Machine-learning estimates, not calculations

crystal & functional & remark & work of separation [J/m^2] \\
\hline
orthorhombic ZnO$_{2}$H$_{2}$(001)/orthorhombic BaBr$_{2}$(100) & surrogate r²SCAN+rVV10 & - & 0.88 \\
P-3m1 CaI2(0001) on P4mm BaTiO3(110) & surrogate r²SCAN+rVV10 & - & 0.27 \\
R-3c LaAlO3(11-20) on Pbcn BiVO4(010) & surrogate r²SCAN+rVV10 & - & 1.02 \\
rhombohedral Sb(01$\bar{1}$5)/tetragonal TaRu(101) & surrogate r²SCAN+rVV10 & - & 2.29 \\
P4/mmm FePd(001) on Pm-3m Ni3Si(100) & surrogate r²SCAN+rVV10 & - & 4.65 \\
hexagonal TiB$_{2}$(10$\bar{1}$1)/cubic LiCl(100) & surrogate r²SCAN+rVV10 & this method failed a lab check: work of separation & 0.41 \\
hexagonal LaGa$_{2}$(0001)/cubic ZnS(110) & surrogate r²SCAN+rVV10 & this method failed a lab check: work of separation & 1.62 \\
cubic PmPo(100)/orthorhombic GeAsSe(001) & surrogate r²SCAN+rVV10 & this method failed a lab check: work of separation & 0.63 \\
Os(0001) bonded to ZrC(001) (rock salt structure) & surrogate r²SCAN+rVV10 & this method has passed no lab check, and failed one on pairs that react & 3.41 \\
orthorhombic CrB(111)/orthorhombic BaZnOS(010) & surrogate r²SCAN+rVV10 & this method failed a lab check: work of separation & 0.93 \\
cubic CaO(100)/rhombohedral RbHoSe$_{2}$(11$\bar{2}$0) & surrogate r²SCAN+rVV10 & - & 0.56 \\
cubic CoGa(110)/hexagonal Re(0001) & surrogate r²SCAN+rVV10 & - & 4.22 \\
cubic TiN(100)/orthorhombic GeS(001) & surrogate r²SCAN+rVV10 & this method failed a lab check: work of separation & 0.56 \\
hexagonal YCo$_{5}$(10$\bar{1}$0)/cubic TiRe(100) & surrogate r²SCAN+rVV10 & - & 5.31 \\
cubic YRh$_{2}$(111)/tetragonal In(001) & surrogate r²SCAN+rVV10 & - & 2.87 \\
R-3m CdCl2(0001) on Fd-3m Ge(100) & surrogate r²SCAN+rVV10 & - & 0.2 \\
orthorhombic YSi(001)/hexagonal YGa$_{2}$(10$\bar{1}$1) & surrogate r²SCAN+rVV10 & - & 2.51 \\
Cu$_{3}$Au(111) bonded to N-terminated MoN(11$\bar{2}$0) (δ-MoN structure) & surrogate r²SCAN+rVV10 & this method has passed no lab check, and failed one on pairs that react & 1.69 \\
tetragonal TiAl$_{3}$(101)/cubic PrCd(100) & surrogate r²SCAN+rVV10 & - & 2.6 \\
P-62m TaN(10-11) on Fm-3m Pt(110) & surrogate r²SCAN+rVV10 & - & 4.02 \\
W(110) [Im$\bar{3}$m]/tetragonal MoO$_{2}$(100) & surrogate r²SCAN+rVV10 & - & 3.27 \\
Ir(001) bonded to SnO$_{2}$(101) (rutile structure) & surrogate r²SCAN+rVV10 & this method failed a lab check: a work of adhesion's change between two substrates & 2.35 \\
rhombohedral PtTe(0001)/orthorhombic Pd$_{3}$Te$_{2}$(021) & surrogate r²SCAN+rVV10 & - & 1.09 \\
hexagonal YB$_{2}$(10$\bar{1}$0)/monoclinic MoO$_{2}$(010) & surrogate r²SCAN+rVV10 & - & 3.4 \\